compound  symmetry  system  theory  result
glassy 61.1SiO2-28.5Al2O3-10.4La2O3 (mol%)  -  -  an ML model of a learned potential  density ρ 3.15 g/cc
monoclinic La3PdN  No. 10  neutral N vacancy, N-rich  ML-DFT-r2SCAN  formation enthalpy 3.38 eV
rhombohedral LuSc(BO3)2  No. 148  (13-41) surface plane  an ML model of the study of adsorption in HSE06 (starting from r²SCAN+rVV10's structures)  adsorption energy E_ads of COOH calculated with the HSE06 hybrid functional 0.40 eV
monoclinic ZnB6N6  No. 8  -  ML-DFT-r2SCAN  orientation-averaged linear expansion coefficient α(300 K) 4.1 ppm/K